Machine-learning estimates, not calculations

Crystal	Functional	Work of separation (WoS) [J m⁻²]
Y2C3(100)/TbHg(100) stack	estimated r2SCAN+rVV10	2.84